A machine-learned model estimated all of the following values to approximate the stated functional; they are not calculations or measurements. Some random noise has been added.

In ML-estimated r2SCAN, the impurity-modified work of separation associated with TaN(001) (rock salt structure) coated with Ru(0001), with an amount of Cl equivalent to 1/2 ML at the boundary (remark: not checked against measurements) is 0.6 J/m2.
ML-estimated r2SCAN+rVV10 predicts the relaxed separation work (lower of the values for leaving the impurity on the film or on the substrate) for TiN(001) on Al-terminated Ti2AlC(0001) (211 MAX type) with 6.2e14 atoms/cm² of B where the two meet (remark: this method has passed no lab check, and failed one on pairs that react) to be 1.7 J/m2.
Going by ML-estimated HSE06, the cluster binding energy (isolated neutral vacancy and dopants minus the neutral cluster) for a dopant-vacancy complex of composition Sb2SnV in diamond-cubic Ge (Fd-3m) should be 3.2 eV.
With ML-estimated HSE06, the complex binding energy (neutral pair from neutral constituents, positive = bound) for a pair made of Sr on the B site and Au at an interstitial site in hexagonal boron nitride is 3.34 eV.
Going by ML-estimated r2SCAN+rVV10, the relaxed work of separation for Rh(111) on TiO2(101) (rutile structure) with S impurities at 6.0e14 cm⁻² between them (remark: this method failed a lab check: a work of adhesion's change between two substrates) should be 0.3 J/m2.
System: Nb on La's site next to P on O's site in rhombohedral LaAlO3 (R-3c); functional: ML-estimated HSE06; pairing energy (neutral pair from neutral constituents, energy cost of separating the pair): 5.10 eV.
Our ML-estimated HSE06 estimate of the E_bind (positive if bound) for neutral defects for interstitial Ag next to interstitial O in InGaZnO4 (P2/m, an ordered alloy) is 1.3 eV.
The ML-estimated r2SCAN+rVV10 prediction for the relaxed separation work of Pt(001) on Re-terminated ReB2(0001) (rhenium diboride type) with B at 1.09 monolayer coverage where the two meet (remark: this method has passed no lab check, and failed one on pairs that react) is 4.6 J/m2.
For a single vacancy complexed with a sulfur interstitial in α-germanium, the ML-estimated HSE06 binding energy (positive if they attract) (between neutral defects) is about 2.71 eV.
